| formula | space group | system | functional | E_f (close antisite pair) [eV] |
|---|---|---|---|---|
| AgMnO4 | P-1 | Ag and Mn on each other's sites, charge: 0 | ML-r²SCAN | 2.90 |
| hexagonal Hf2ReV3 | P63/mmc, no. 194 | paired V-on-Re and Re-on-V antisites, charge: 0 | ML-r²SCAN | 0.44 |